Task: estimate the ML-DFT (r2SCAN) result for C12H14BrNO2S (P-1).
Answer: r2SCAN gap without SOC 3.50 eV

Task: estimate the ML-DFT (r2SCAN) result for AgTlSe2O8 (R-3).
Answer: r2SCAN gap without SOC 1.14 eV

Q: What does ML-DFT (r2SCAN) give for the rubidium hafnium oxide Rb2HfO3 (Cmce)?
A: The r2SCAN gap without SOC is 4.18 eV.

Task: estimate the ML-DFT (r2SCAN) result for ScMg2Th2Sm3N8 (Fmm2) (remark: 4f levels left out).
Answer: r2SCAN gap without SOC 0.87 eV

Task: estimate the ML-DFT (r2SCAN) result for C12H11N3O2 (P-1).
Answer: r2SCAN gap without SOC 2.52 eV

Q: What does ML-DFT (r2SCAN) give for Sr4S2O7F2 (P1)?
A: The r2SCAN gap without SOC is 4.94 eV.

Task: estimate the ML-DFT (r2SCAN) result for the calcium bismuth fluoride CaBiF5 (C2/c).
Answer: r2SCAN gap without SOC 4.84 eV

Task: estimate the ML-DFT (r2SCAN) result for ReTl2GeCl6 (Cm).
Answer: r2SCAN gap without SOC 1.63 eV

Q: What does ML-DFT (r2SCAN) give for the cesium potassium magnesium fluoride Cs2KMg2F7 (I4/mmm)?
A: The r2SCAN gap without SOC is 7.53 eV.

Task: estimate the ML-DFT (r2SCAN) result for Te10H8N2S (P-1).
Answer: r2SCAN gap without SOC 0.68 eV

Task: estimate the ML-DFT (r2SCAN) result for SrSeO4 (Cmce).
Answer: r2SCAN gap without SOC 4.61 eV

Q: What does ML-DFT (r2SCAN) give for K3Sb7O9S3 (P63)?
A: The r2SCAN gap without SOC is 2.19 eV.

Task: estimate the ML-DFT (r2SCAN) result for CuAlMnTe2S (P2).
Answer: r2SCAN gap without SOC 1.19 eV

Q: What does ML-DFT (r2SCAN) give for CdLi2SiSe4 (I-42m)?
A: The r2SCAN gap without SOC is 2.46 eV.

Task: estimate the ML-DFT (r2SCAN) result for K2CdCl3F (Immm).
Answer: r2SCAN gap without SOC 4.24 eV

Task: estimate the ML-DFT (r2SCAN) result for Sr2SiTe2Se2 (P2_1/m).
Answer: r2SCAN gap without SOC 1.42 eV